compound & space group & theory & static k value \\
\hline
C$_{12}$H$_{17}$KO & P2$_{1}$ & ML-PBEsol+U & 3.92 \\
BaRaTa$_{12}$O$_{32}$ & R$\bar{3}$m & ML-r2SCANh & 40.0 \\
Ba$_{3}$Ge$_{6}$O$_{6}$(CN$_{2}$)$_{3}$N$_{4}$ & P3 & ML-PBE0 & 9.1 \\
Na$_{2}$CdGeTe$_{2}$Se$_{2}$ & C2 & ML-r2SCAN and r2SCAN+rVV10 & 10.8 \\
RbY(TeO3)Cl2 & P-1 & ML-r2SCAN meta-GGA & 8.0 \\
Mg$_{5}$TeSe$_{3}$S & R3m & ML-r2SCAN+rVV10 and PBEsol & 9.0 \\
Mg$_{3}$P$_{2}$ & C2/m & ML-r2SCAN and r2SCAN+rVV10 & 15.7 \\
YTm$_{3}$O$_{6}$ & P$\bar{3}$m1 & ML-PBE0 & 15.0 \\
VAsO$_{4}$ & P2$_{1}$3 & ML-r2SCAN and HSE06 & 6.7 \\
RaMoO$_{4}$ & P$\bar{1}$ & ML-r2SCAN+rVV10 & 9.7 \\
Mg$_{8}$Sn$_{5}$Ge$_{5}$O$_{28}$ & P$\bar{1}$ & ML-r2SCAN meta-GGA & 10.9 \\
Zn15NiO16 & Cm & ML-r2SCAN meta-GGA & 9.5 \\
YHf$_{2}$O$_{5}$Cl & P2$_{1}$/c & ML-r2SCAN meta-GGA & 15.2 \\
BaSr3Ge28N40 & Pc & ML-r2SCAN meta-GGA & 16.6 \\
BaBi$_{2}$O$_{4}$ & C2/m & ML-r2SCAN+rVV10 & 19.1 \\
InFeAgSnF6 & Cm & ML-r2SCAN+rVV10 and HSE06 & 21.4 \\